## Nb8Mn(301) surface in I4/mmm, no. 139
ML-r²SCAN results
specific surface energy: 2.20 J/m2

## Ca3IrO5(001) surface in P-4n2, no. 118
ML-r²SCAN results
specific surface energy: 1.00 J/m2

## Hf4Cr2Zn5 in Ibam, (110) surface
ML-r²SCAN results
specific surface energy: 1.80 J/m2

## Hg2MnBi5 in Cm, (11-1) surface
ML-r²SCAN+rVV10 results
specific surface energy: 0.46 J/m2

## Sc2RuPd(331) surface in Fm-3m, no. 225
ML-r²SCAN results
specific surface energy: 1.88 J/m2

## Hg2TiO4(110) surface in Pbam, no. 55
ML-r²SCAN results
specific surface energy: 0.55 J/m2

## RbYSe2(13-3) surface in Cc, no. 9
ML-r²SCAN results
specific surface energy: 0.37 J/m2

## Hf2ZnCa3(0001) surface in P6_3/mmc, no. 194
ML-r²SCAN results
specific surface energy: 0.58 J/m2